Approximate values from a learned model for known or invented materials (not simulated directly)

Ti₂₀Mn₂Cd₃S₄₀ (No. 6) by ML-r2SCAN meta-GGA => spin polarization P of the electric current -33 %